Machine-learning estimates, not calculations

## rock-salt NaH(100)/trigonal CaMg$_2$Bi$_2$(0001) interface
surrogate r2SCAN+rVV10 results
interfacial work of separation: 0.56 J/m²

## orthorhombic Cu$_2$GeTe$_3$(121)/tetragonal SnO$_2$(101) interface
surrogate r2SCAN+rVV10 results
remark: this method failed a lab check: work of separation
interfacial work of separation: 1.1 J/m²

## tetragonal SrGa$_4$(103)/orthorhombic Pd$_3$Te$_2$(010) interface
surrogate r2SCAN+rVV10 results
interfacial work of separation: 1.82 J/m²

## tetragonal Mn$_2$Au(001)/AuCu3-type TmIn$_3$(100) interface
surrogate r2SCAN+rVV10 results
interfacial work of separation: 2.74 J/m²

## hcp Os(10-10)/hexagonal Re(10-10) interface
surrogate r2SCAN+rVV10 results
interfacial work of separation: 7.63 J/m²

## tetragonal MnGa(001)/hexagonal InN(11-20) interface
surrogate r2SCAN+rVV10 results
remark: this method failed a lab check: work of separation
interfacial work of separation: 2.68 J/m²

## cubic ThN(100)/fcc Ni(100) interface
surrogate r2SCAN+rVV10 results
interfacial work of separation: 3.1 J/m²

## I41/amd NbBO4(110) on Pnma BaCl2(001)
surrogate r2SCAN+rVV10 results
interfacial work of separation: 0.35 J/m²